NiNb2Se6 (C2/m) / ML-r2SCAN+rVV10 / largest principal plasma frequency 3.2 eV
CoCuGe3Pt (P4/mmm) / ML-r2SCAN / largest principal plasma frequency 5.0 eV
La2Pd3B2 (C2/m) / ML-r2SCAN / largest principal plasma frequency 3.9 eV
Zn3Rh4Ge (I4/mmm) / ML-r2SCAN / largest principal plasma frequency 5.9 eV
Sr2AuZn2 (C2/m) / ML-r2SCAN / largest principal plasma frequency 3.9 eV
CaIr (P63/mmc) / ML-r2SCAN+rVV10 / largest principal plasma frequency 7.3 eV
Sr3La4Mg3Ti4Al4 (Cm) / ML-r2SCAN / largest principal plasma frequency 1.5 eV
La4ScN4 (R-3m) / ML-r2SCAN+rVV10 / largest principal plasma frequency 3.5 eV
Au3Ga2Sr3 (Imm2) / ML-r2SCAN / largest principal plasma frequency 4.1 eV
BaAgAl2Sn (I4mm) / ML-r2SCAN / largest principal plasma frequency 4.5 eV
Y4InAlC2 (P-6m2) / ML-r2SCAN / largest principal plasma frequency 4.3 eV
PdPt2Ga2 (P-3m1) / ML-r2SCAN / largest principal plasma frequency 6.6 eV
Hf2Ta3MnSi6 (Pc) / ML-r2SCAN / largest principal plasma frequency 2.5 eV
HfRhAu (Cmcm) / ML-r2SCAN / largest principal plasma frequency 4.3 eV
Ba3Sr3ErZr8Sc (P4/mmm) / ML-r2SCAN / largest principal plasma frequency 2.5 eV
SrMgIr (Pnma) / ML-r2SCAN / largest principal plasma frequency 3.6 eV